Estimates for ideal, clean interfaces

According to ML-r²SCAN+rVV10, Pnma Pt2Ge3(201) on P4/nmm LaOF(100) (remark: this method failed a lab check: work of separation) has a work of interfacial separation of 0.9 J/m2.
According to ML-r²SCAN+rVV10, face-centered cubic Rh(100) covered by FeB-type ZrGe(001) has a work of interfacial separation of 4.2 J/m2.
At the ML-r²SCAN+rVV10 level, cubic TiPtGe(110) covered by tetragonal LaOF(001) shows a work of interfacial separation of 1.6 J/m2.
At the ML-r²SCAN+rVV10 level, tetragonal Ba2Nb5O9(001) covered by tetragonal NbTe4(100) shows a work of interfacial separation of 1.1 J/m2.
According to ML-r²SCAN+rVV10, monoclinic ZrSe3(001) covered by cubic ScPtSb(110) has a work of interfacial separation of 1 J/m2.
At the ML-r²SCAN+rVV10 level, Pnma SrHfO3(001) on P42/mnm SnO2(110) shows a work of interfacial separation of 1.3 J/m2.
At the ML-r²SCAN+rVV10 level, rhombohedral RbLaS2(10-14) covered by NaCl-type NaI(100) shows a work of interfacial separation of 0.5 J/m2.
According to ML-r²SCAN+rVV10, zircon-type CaCrO4(101) covered by cubic BaSe(100) has a work of interfacial separation of 0.6 J/m2.
According to ML-r²SCAN+rVV10, Fm-3m Cu(111) on Pm-3m Fe4N(111) has a work of interfacial separation of 3.5 J/m2.
According to ML-r²SCAN+rVV10, cubic antiperovskite Na3OCl(100) covered by cubic CoSi2(111) (remark: this method failed a lab check: work of separation) has a work of interfacial separation of 1.6 J/m2.
According to ML-r²SCAN+rVV10, Pd(001) on Co2Si-structured Ni2Si(101) (remark: this method has passed no lab check, and failed one on pairs that react) has a work of separation (WoS) of 4.2 J/m2.
At the ML-r²SCAN+rVV10 level, Be(0001) on Nb-terminated 211 MAX-structured Nb2AlC(0001) (remark: this method has passed no lab check, and failed one on pairs that react) shows a work of separation (WoS) of 4.6 J/m2.